amorphous Lu0.6Hf0.4O1.24N0.31 on monolayer MoS2; ML-r²SCAN with hybrid band edges (remark: a learned potential made the glass; this method failed a lab check); ΔEc (Lu0.6Hf0.4O1.24N0.31 minus MoS2): 2.8 eV
Sc0.8Y0.2O1.5/GaN interface; ML-r²SCAN with hybrid band edges (remark: a learned potential made the glass; this method failed a lab check); ΔEc (Sc0.8Y0.2O1.5 minus GaN): 1.6 eV
amorphous Zr0.7La0.3O1.85 on GaN; ML-r²SCAN with hybrid band edges (remark: a learned potential made the glass; this method failed a lab check); ΔEc (Zr0.7La0.3O1.85 minus GaN): 1.5 eV
Zr0.9N0.1O1.95/GaP interface; ML-r²SCAN with hybrid band edges (remark: a learned potential made the glass; this method failed a lab check); ΔEc (Zr0.9N0.1O1.95 minus GaP): 0.8 eV